Estimates, from a fitted model

For each compound: ML-estimated volume per atom [Å³]; ML-estimated melting point [K]
NdNi₂AsN = 13.83, 1696
H₆PbC₄O₄ = 10.27, 518
RbNb4Li11 = 22.0, 718
Ba₅Ca₂Si₈O₂₂F₂ = 14.66, 1780
Si13Pb3Se4 = 22.5, 1082
SiB6H4S2 = 13.09, 660
Se₂O₅F₂ = 15.11, 306
F5KSi = 14.41, 558
O4PbB6BrAsS2 = 17.71, 942
NaTi₁.₂₅Mn₀.₇₅CoO₆ = 10.62, 1560
Al₀.₉B₀.₁ = 15.67, 909
Sr₃Ni₃Ge₆B₈O₃₀ = 10.64, 1596
Mg₄YCu₃O₁₂ = 9.95, 1475
CuTl₃I₅ (space group I4/mcm) = 36.2, 604
Cs₆Mo₂PtCl₁₆ = 30.6, 759
RbErCl4 = 31.0, 990
LiEuBi4Se8O26 = 15.10, 905
CaGaS₃ = 23.0, 1205
IO₈F₄ = 14.34, 298
Fe₃Pb₄BrO₈ = 15.27, 1300
S₂₂Co₁₅ = 14.84, 1345
LaZnNO (space group P4/nmm) = 14.55, 1766
Na₃Ta₆N₁₁ = 12.40, 1870
TaSe₁.₈₅AgTe₀.₁₅O₇ (space group Cmcm) = 14.09, 1066
Sm₃SiO₆Cl = 14.72, 2094
Ta₂Si = 16.02, 2949
La3Mg7Sn4 = 26.5, 1369
Sr3FeCu4SO7 = 13.88, 1445
Gd₂SnSe₅ = 24.3, 1554
Ge0.4Sn0.6S = 23.0, 927
Ba₂GdAlSe₅ = 28.9, 1566
LuCd4Y3S10 (space group Cm) = 23.9, 1505